LaNb4Ru9C5 (Amm2) by ML-DFT-r2SCAN → plasma energy 2.71 eV
Cd3Al7B12 (P3m1) by ML-DFT-r2SCAN → plasma energy 5.28 eV
Ca2Ni4ZnSi3 (P1) by ML-DFT-r2SCAN → plasma energy 4.06 eV
W2Be3Si (P4_332) by ML-DFT-r2SCAN → plasma energy 3.54 eV
Pr6HfAgAs6Pt9 (P-31m) by ML-DFT-r2SCAN → plasma energy 2.77 eV
Hf3Zr4 (P6_3/m) by ML-DFT-r2SCAN → plasma energy 3.31 eV
HgSe (P6_3mc) by ML-DFT-r2SCAN → plasma energy 0.50 eV
Ca2YMgGa4Sn4 (R3m) by ML-DFT-r2SCAN → plasma energy 3.35 eV
Ta7WGe16 (P222) by ML-DFT-r2SCAN → plasma energy 2.64 eV
Y4Mg2Zr2Bi7O (Cm) by ML-r2SCAN+rVV10 → plasma energy 2.20 eV
Al12In2Fe3Sn6Ru (Pm) by ML-DFT-r2SCAN → plasma energy 2.35 eV
Pt5Al3 (Cmmm) by ML-r2SCAN, from the Fermi surface → average Drude plasma frequency 4.35 eV
Ti2Ga2Si5AsPt14 (P-4m2) by ML-DFT-r2SCAN → plasma energy 2.99 eV
Y6Mg6Zn2Ga5AsPd (P-62m) by ML-DFT-r2SCAN → plasma energy 2.27 eV
SrPdSn2Si (I4mm) by ML-DFT-r2SCAN → plasma energy 4.54 eV
MoTi2 (P6_3/mmc) by ML-DFT-r2SCAN → plasma energy 2.72 eV
La3Ag9Ga2 (Immm) by ML-DFT-r2SCAN → plasma energy 3.39 eV
Mg3Zr2Sc5Ge3 (P3m1) by ML-DFT-r2SCAN → plasma energy 1.94 eV
Y2MgSn9 (P4/mmm) by ML-DFT-r2SCAN → plasma energy 5.70 eV
Tl2Sc7N6 (P6_3/mmc) by ML-r2SCAN+rVV10 → plasma energy 3.14 eV
MgGa2Ge2 (P-3m1) by ML-DFT-r2SCAN → plasma energy 3.37 eV
In2Cu3AgSb6Pd21 (I4/mmm) by ML-DFT-r2SCAN → plasma energy 3.95 eV
LaSc3Al8 (P3m1) by ML-DFT-r2SCAN → plasma energy 3.40 eV
W8TcSi (P4/nmm) by ML-DFT-r2SCAN → plasma energy 4.43 eV